Q: What does ML-DFT-r2SCAN give for TaCrP [Pnma]?
A: The ΔE_f is -0.70 eV atom⁻¹.

Q: What does ML-DFT-r2SCAN give for ScNi2 on ZnO(000-1)?
A: The specific interface energy γ_i is -3.16 J/m².